Rough figures, taken from calculations and perturbed at random

approximate hybrid DFT (HSE06) gives the (C<sub>Si</sub>–C<sub>i</sub>) defect complex in 4H-SiC in P6<sub>3</sub>mc a transition level above valence band (+2/+1) of 1.11 eV.

approximate hybrid DFT (HSE06) predicts that the (Sc<sub>Al</sub>–N<sub>i</sub>) defect complex in AlN has a transition level above valence band (+1/0) of 1.43 eV.

approximate hybrid DFT (HSE06) predicts that the (Ge<sub>Si</sub>–S<sub>O</sub>) defect complex in low quartz (SiO<sub>2</sub>) has a transition level above valence band (+1/0) of 0.96 eV.

approximate hybrid DFT (HSE06) predicts that the (N<sub>As</sub>–H<sub>i</sub>) defect complex in GaAs has a transition level above valence band (+1/0) of 0.63 eV.

approximate hybrid DFT (HSE06) predicts that the (C<sub>O</sub>–Ti<sub>Ga</sub>) defect complex in beta-Ga<sub>2</sub>O<sub>3</sub> has a transition level above valence band (+1/-1) of 3.18 eV.

approximate hybrid DFT (HSE06) predicts that a vacancy of Mo next to a vacancy of Mo in 2H-MoS2 in P63/mmc (remark: v_Mo–v_Mo(-3) may not be converged; v_Mo–v_Mo can rearrange into a lower defect) has a transition level above valence band (-2/-3) of 0.69 eV.

approximate hybrid DFT (HSE06) predicts that the (Ga<sub>In</sub>–O<sub>i</sub>) defect complex in bixbyite In<sub>2</sub>O<sub>3</sub> has a transition level above valence band (+1/0) of 0.95 eV.

approximate hybrid DFT (HSE06) gives Ga on Zr's site next to Ti on Zr's site in monoclinic ZrO2 in P21/c (remark: the host may rearrange around Ga_Zr–Ti_Zr(+1)) a transition level above valence band (+1/0) of 0.78 eV.

approximate hybrid DFT (HSE06) predicts that the (C<sub>O</sub>–Zr<sub>Al</sub>) defect complex in sapphire (Al<sub>2</sub>O<sub>3</sub>) has a transition level above valence band (+2/+1) of 2.88 eV.

approximate hybrid DFT (HSE06) predicts that the (Cl<sub>O</sub>–Cl<sub>O</sub>) defect complex in cuprite Cu<sub>2</sub>O has a transition level above valence band (+1/0) of 0.24 eV.

approximate hybrid DFT (HSE06) gives Al on B's site next to C on N's site in h-BN in P63/mmc a transition level above valence band (0/-1) of 2.89 eV.

approximate hybrid DFT (HSE06) gives the (Mg<sub>Zn</sub>–O<sub>i</sub>) defect complex in ZnGaInO<sub>4</sub> in P2/m (an ordered alloy) a transition level above valence band (0/-2) of 2.9 eV.

approximate hybrid DFT (HSE06) predicts that Al on La's site next to Si on La's site in hexagonal La2O3 in P-3m1 has a transition level above valence band (+2/+1) of 0.82 eV.

approximate hybrid DFT (HSE06) gives the (F<sub>O</sub>–P<sub>Si</sub>) defect complex in hafnon (HfSiO<sub>4</sub>) a transition level above valence band (0/-4) of 6.64 eV.

approximate hybrid DFT (HSE06) predicts that the (Sb<sub>Sn</sub>–V<sub>Sn</sub>) defect complex in cassiterite (SnO<sub>2</sub>) (remark: the host may rearrange around Sb_Sn–v_Sn(0); Sb_Sn–v_Sn can rearrange into a lower defect) has a transition level above valence band (0/-2) of 1.8 eV.

approximate hybrid DFT (HSE06) predicts that the (C<sub>O</sub>–Mg<sub>Hf</sub>) defect complex in baddeleyite-type HfO<sub>2</sub> has a transition level above valence band (0/-2) of 3.49 eV.

approximate hybrid DFT (HSE06) gives the (F<sub>O</sub>–V<sub>Be</sub>) defect complex in wurtzite BeO in P6<sub>3</sub>mc a transition level above valence band (-1/-3) of 9.22 eV.

approximate hybrid DFT (HSE06) predicts that the (B<sub>C</sub>–N<sub>C</sub>) defect complex in diamond (C) has a transition level above valence band (0/-1) of 5.18 eV.

approximate hybrid DFT (HSE06) predicts that the (C<sub>Si</sub>–H<sub>i</sub>) defect complex in β-Si<sub>3</sub>N<sub>4</sub> in P6<sub>3</sub>/m has a transition level above valence band (+1/-1) of 2.91 eV.

approximate hybrid DFT (HSE06) predicts that the (H<sub>i</sub>–H<sub>i</sub>) defect complex in tetragonal TiSrO<sub>3</sub> (remark: sensitive to the host's soft mode; the perfect host can distort, which the reference lacks; at or just beyond a band edge in HSE06) has a transition level above valence band (+2/0) of 4.22 eV.

approximate hybrid DFT (HSE06) predicts that the (As<sub>Si</sub>–N<sub>i</sub>) defect complex in Si has a transition level above valence band (+2/0) of 0.13 eV.

approximate hybrid DFT (HSE06) gives the (F<sub>O</sub>–Si<sub>Ge</sub>) defect complex in α-quartz GeO<sub>2</sub> (remark: F_O–Si_Ge(-1) has rearranged away from the named sites) a transition level above valence band (+1/-1) of 4.62 eV.

approximate hybrid DFT (HSE06) predicts that a Ca<sub>La</sub> center in rhombohedral AlLaO<sub>3</sub> in R-3c has a transition level above valence band (0/-1) of 0.23 eV.

approximate hybrid DFT (HSE06) gives the (Se<sub>P</sub>–V<sub>In</sub>) defect complex in InP (remark: Se_P–v_In can rearrange into a lower defect) a transition level above valence band (0/-1) of 0.22 eV.